Approximate values from a learned model for real and hypothetical materials (not calculations)

We ran ML-r²SCAN on Be₂N₃ (Cmme, No. 67) (remark: probably metallic, and in good metals electrons carry most of the heat) and found that its minimum phonon thermal conductivity is 3.01 W/(m K). We ran ML-r²SCAN on Hf₈Zr₇Si₈BiO₈ (R3̄, No. 148) (remark: probably metallic, and in good metals electrons carry most of the heat) and found that its minimum phonon thermal conductivity is 0.95 W/(m K). When V9Co10Mo (R3m) is calculated with ML-r²SCAN (remark: probably metallic, and in good metals electrons carry most of the heat), the minimum phonon thermal conductivity is 1.44 W/(m K). We ran ML-r2SCAN+U on Sr₃LaNi₂N₈ (Amm2, No. 38) (remark: probably metallic, and in good metals electrons carry most of the heat) and found that its minimum phonon thermal conductivity is 1.06 W/(m K). We ran ML-r²SCAN on Ta9V6Mo20As5 (P4/mmm) (remark: probably metallic, and in good metals electrons carry most of the heat) and found that its minimum phonon thermal conductivity is 1.02 W/(m K). We ran ML-r²SCAN on BaMg₅In₂ (Immm, No. 71) (remark: probably metallic, and in good metals electrons carry most of the heat) and found that its minimum phonon thermal conductivity is 0.558 W/(m K). We ran ML-r²SCAN on Ba₂Ni₃AuSn₄ (P4/nmm, No. 129) (remark: probably metallic, and in good metals electrons carry most of the heat) and found that its minimum phonon thermal conductivity is 0.503 W/(m K). When PrGa₃(BO₃)₄ (C2/c, No. 15) is calculated with ML-r²SCAN, the minimum phonon thermal conductivity is 1.79 W/(m K). When CaLu₂O₄ (Pna2₁, No. 33) is calculated with ML-r²SCAN, the minimum phonon thermal conductivity is 1.12 W/(m K). We ran ML-r²SCAN on Cu₆TiNbS₈ (F4̄3m, No. 216) (remark: probably metallic, and in good metals electrons carry most of the heat) and found that its minimum phonon thermal conductivity is 0.669 W/(m K). We ran ML-r²SCAN on Sc4MgAuIr2 (R-3m) (remark: probably metallic, and in good metals electrons carry most of the heat) and found that its minimum phonon thermal conductivity is 0.691 W/(m K). We ran ML-r²SCAN on Co3Al2Si (P-3m1) (remark: probably metallic, and in good metals electrons carry most of the heat) and found that its minimum phonon thermal conductivity is 1.82 W/(m K).